Predictions of a model fitted to DFT for real and hypothetical materials.

compound  symmetry  case  method  remark  result
Sc2 Sr1 Te4  Fddd  Te_Sc, optimal growth conditions for forming the defect  ML-r2SCAN+rVV10 with HSE06 band edges  further charges may be stable  energy of defect formation with the Fermi level at the gap centre 1.63 eV
AlP₀.₁₂₅As₀.₈₇₅/Al₀.₆₂₅Ga₀.₃₇₅As₀.₈₁₂₅P₀.₁₈₇₅ heterostructure, pseudomorphic on Al₀.₃₇₅Ga₀.₆₂₅As(110)  -  -  ML-HSE06 + spin-orbit coupling  this method failed a lab check  valence band step from Al₀.₆₂₅Ga₀.₃₇₅As₀.₈₁₂₅P₀.₁₈₇₅ to AlAs₀.₈₇₅P₀.₁₂₅ -0.20 eV
Si19Te8  R3c  Al on Si's site  an ML model of the study of a defect (r2SCAN, against HSE06's band edges)  further charges may be stable  formation energy of the defect with the Fermi level at mid-gap, under growth conditions that favour it 0.65 eV
Fe6Cu2Pt  P-1  -  ML-r²SCAN  -  bulk modulus B0 176 GPa
β-Ga₂O₃/β-Al₀.₂₅In₀.₅Ga₁.₂₅O₃ heterostructure, pseudomorphic on β-AlGaO₃(001)  -  -  an ML model of a dielectric-dependent hybrid + spin-orbit coupling  this method failed a lab check  valence band step from β-Al₀.₂₅In₀.₅Ga₁.₂₅O₃ to β-Ga₂O₃ -0.28 eV
Sn₀.₄₇Sr₀.₂₅La₀.₁₇Mg₀.₁₁O₁.₅₅₅ glass  -  -  ML-r2SCAN+rVV10  a learned potential made the glass  material density 5.67 g/cm3
film of W(110) on CaCO₃(101̄4) (calcite type)  -  -  ML-r2SCAN+rVV10  this method failed a lab check  interfacial cleavage energy 0.85 J/m2
largely disordered Zn₃Ca/a-ZrO₂, interfacial oxygen 7 nm⁻²  -  -  ML-r²SCAN  a learned potential made the glass  work per unit area to separate the interface without relaxation 3.22 J/m2